Estimates for ideal, clean interfaces

| Compound | Functional | Remark | Work of separation [J/m²] |
|---|---|---|---|
| Fd-3m NdPt2(110)/Fm-3m CaS(100) stack | ML-estimated r2SCAN+rVV10 | this method failed a lab check: work of separation | 1.3 |
| I4/mmm Mn2Au(001)/P6/mmm ZrB2(0001) stack | ML-estimated r2SCAN+rVV10 | - | 4.74 |